crystal, symmetry, method, vibrational contribution to the free energy at 600 K [meV atom⁻¹]
Ac2NiO4, I4/mmm, ML-r2SCAN+U, -108
orthorhombic Sn4Zn, "Ccce, No. 68", ML-r²SCAN, -262